LaInO3/BiScO3 heterojunction, strained to Ba0.5Pb0.5TiO3 (001) by an ML model of a dielectric-dependent hybrid + SOC (remark: this method failed a lab check) → hole barrier from the first layer into the second -0.68 eV
β-(AlxGa1−x)2O3 (x = 0.625)/β-(AlxIn1−x)2O3 (x = 0.75) heterojunction, strained to β-AlGaO3 (−201) by an ML model of a dielectric-dependent hybrid + SOC (remark: this method failed a lab check) → hole barrier from the first layer into the second -0.34 eV
La0.5Y0.5Al0.75Sc0.25O3/YScO3 heterojunction, strained to LaScO3 (001) by an ML model of a dielectric-dependent hybrid + SOC (remark: this method failed a lab check) → hole barrier from the first layer into the second -0.12 eV
CaZrO3/LaAlxSc1−xO3 (x = 0.5) heterojunction, strained to NaNbO3 (001) by an ML model of a dielectric-dependent hybrid + SOC (remark: this method failed a lab check) → hole barrier from the first layer into the second -0.41 eV
β-(AlxGa1−x)2O3 (x = 0.375)/β-(AlxGa1−x)2O3 (x = 0.75) heterojunction, strained to β-Al0.25Ga1.75O3 (010) by an ML model of a dielectric-dependent hybrid + SOC (remark: this method failed a lab check) → hole barrier from the first layer into the second 0.15 eV
β-AlGaO3/β-Al0.5In0.25Ga1.25O3 heterojunction, strained to β-Al0.25In0.25Ga1.5O3 (−201) by an ML model of a dielectric-dependent hybrid + SOC (remark: this method failed a lab check) → hole barrier from the first layer into the second -0.28 eV
β-(AlxGa1−x)2O3 (x = 0.75)/β-Al1.25In0.25Ga0.5O3 heterojunction, strained to β-Al0.25In0.25Ga1.5O3 (001) by an ML model of a dielectric-dependent hybrid + SOC (remark: this method failed a lab check) → hole barrier from the first layer into the second -0.06 eV
β-Al0.75In0.5Ga0.75O3/β-AlGaO3 heterojunction, strained to β-AlIn0.25Ga0.75O3 (001) by an ML model of a dielectric-dependent hybrid + SOC (remark: this method failed a lab check) → hole barrier from the first layer into the second 0.26 eV